Estimates from a network trained on simulations (not first-principles results).

At the ML-r²SCAN+rVV10 level, triclinic (C6H4O2)(C6N2F4) (P-1) shows a minimum lattice thermal conductivity of 0.9 W/(m K).
According to ML-r²SCAN+U, orthorhombic SrTa2VP2O12 (Pnma) has a minimum lattice thermal conductivity of 1.2 W/(m K).
According to ML-DFT (r2SCAN), GaSi2Ag7Au5 (R3m) (remark: probably metallic, and in good metals electrons carry most of the heat) has a minimum lattice thermal conductivity of 0.50 W/(m K).
At the ML-DFT (r2SCAN) level, Hf4Ti8Pd4PtC3 (Pmc21) (remark: probably metallic, and in good metals electrons carry most of the heat) shows a minimum lattice thermal conductivity of 1.0 W/(m K).
According to ML-DFT (r2SCAN), hexagonal FePdO (P-62m) (remark: probably metallic, and in good metals electrons carry most of the heat) has a minimum lattice thermal conductivity of 1.0 W/(m K).
According to ML-r²SCAN+rVV10, monoclinic Sc4O5Cl2 (P21/c) has a minimum lattice thermal conductivity of 1.3 W/(m K).
According to ML-DFT (r2SCAN), orthorhombic Zr3In2Se4S2 (Pmc21) (remark: probably metallic, and in good metals electrons carry most of the heat) has a minimum lattice thermal conductivity of 0.49 W/(m K).
According to ML-DFT (r2SCAN), hexagonal Tm2HfAl4Si9C4 (P-6m2) (remark: probably metallic, and in good metals electrons carry most of the heat) has a minimum lattice thermal conductivity of 1.4 W/(m K).
According to ML-DFT (r2SCAN), tetragonal Ca3Y15Sb3O38 (P42nm) has a minimum lattice thermal conductivity of 1.4 W/(m K).
At the ML-r²SCAN+rVV10 level, monoclinic TiPuSe4 (P2/m) (remark: probably metallic, and in good metals electrons carry most of the heat) shows a minimum lattice thermal conductivity of 0.41 W/(m K).
At the ML-DFT (r2SCAN) level, tetragonal Co2Ni3Ga (P4/mmm) (remark: probably metallic, and in good metals electrons carry most of the heat) shows a minimum lattice thermal conductivity of 1.3 W/(m K).
According to ML-r²SCAN+rVV10, orthorhombic Ag2SiSe3 (Imm2) has a minimum lattice thermal conductivity of 0.42 W/(m K).
At the ML-DFT (r2SCAN) level, Li6Zr2O7 (C2/c) shows a minimum lattice thermal conductivity of 1.9 W/(m K).
According to ML-DFT (r2SCAN), tetragonal PtAg2In2 (I4/mmm) (remark: probably metallic, and in good metals electrons carry most of the heat) has a minimum lattice thermal conductivity of 0.52 W/(m K).
At the ML-DFT (r2SCAN) level, Zr2NiMg3 (R-3m) (remark: probably metallic, and in good metals electrons carry most of the heat) shows a minimum lattice thermal conductivity of 0.9 W/(m K).
At the ML-r²SCAN+U level, monoclinic CuNb(SO4)2 (P21/c) shows a minimum lattice thermal conductivity of 0.9 W/(m K).
At the ML-DFT (r2SCAN) level, orthorhombic Hf3AlNi5Rh3 (Imm2) (remark: probably metallic, and in good metals electrons carry most of the heat) shows a minimum lattice thermal conductivity of 1.0 W/(m K).
At the ML-DFT (r2SCAN) level, rhombohedral CaCu2GePbSe7 (R3m) (remark: probably metallic, and in good metals electrons carry most of the heat) shows a minimum lattice thermal conductivity of 0.40 W/(m K).
According to ML-DFT (r2SCAN), ZrRh2Si2 (I4/mmm) (remark: probably metallic, and in good metals electrons carry most of the heat) has a minimum lattice thermal conductivity of 1.3 W/(m K).
According to ML-DFT (r2SCAN), orthorhombic YbAgZn (Pnma) (remark: probably metallic, and in good metals electrons carry most of the heat) has a minimum lattice thermal conductivity of 0.45 W/(m K).
According to ML-DFT (r2SCAN), trigonal Cu2NiIn (P3m1) (remark: probably metallic, and in good metals electrons carry most of the heat) has a minimum lattice thermal conductivity of 0.82 W/(m K).
According to ML-DFT (r2SCAN), orthorhombic ZrNiAl2 (Cmcm) (remark: probably metallic, and in good metals electrons carry most of the heat) has a minimum lattice thermal conductivity of 1.3 W/(m K).
According to ML-DFT (r2SCAN), tetragonal YScMn3Nb3Pt8 (P4/mbm) (remark: probably metallic, and in good metals electrons carry most of the heat) has a minimum lattice thermal conductivity of 0.82 W/(m K).
According to ML-DFT (r2SCAN), La2Rh4Ge3Te (R3) (remark: probably metallic, and in good metals electrons carry most of the heat) has a minimum lattice thermal conductivity of 0.66 W/(m K).